Q: What does ML-HSE06 hybrid DFT give for a Sr_Ag center in tetragonal CsAg5Te3 [P42/mnm, tetragonal] (remark: further charges may be stable)?
A: The transition level above valence band (+1/0) is 0.49 eV.